Properties predicted by machine learning (not calculations).

[ML-r2SCAN+D3] non-crystalline Ge-Se-S-Sb-Si (34 at.% Se, 21 at.% S, 6 at.% Sb and 5 at.% Si, balance Ge) (remark: a learned potential made the glass): estimated electronic band gap ignoring tail states = 1.7 eV
[ML-r2SCAN+rVV10] Au (001) deposited on HfSi (210) (FeB type) (remark: this method failed a lab check): interfacial cleavage energy = 2.8 J m-2